A fitted model's guesses for materials that may not exist:

Compound & Symmetry & Functional & Lowest plasmon [eV] \\
\hline
LaTl$_3$ & #221 & ML-r²SCAN & 11 \\
Pd3PtAl3Ge & R3 & ML-r²SCAN & 19 \\